Estimated by a model fitted to DFT

Calculations on Hf-site B next to O-site N in monoclinic HfO₂ with ML-HSE06 hybrid DFT yield a binding energy of the complex ((B_Hf–N_O)⁴⁺ formed from B_Hf⁰ + N_O⁴⁺, energy cost of separating the pair) of 3.89 eV.

With surrogate HSE06 hybrid DFT, we obtain for Ga-site W next to a native N interstitial in GaN (remark: shallow levels aren't counted) a double donor level (2+/1+) above Ev of 1.56 eV.

Calculations on a substitutional Ag dopant next to Fe at an interstitial site in Si with surrogate HSE06 hybrid DFT yield a binding energy of the complex ((Ag_Si–Feᵢ)¹⁺ formed from Ag_Si⁰ + Feᵢ¹⁺, energy cost of separating the pair) of 0.87 eV.

With ML-estimated HSE06 hybrid DFT, we obtain for O-site S next to Na at an interstitial site in A-La₂O₃ a binding energy of the complex ((S_O–Naᵢ)¹⁺ formed from S_O⁰ + Naᵢ¹⁺, energy cost of separating the pair) of 0.17 eV.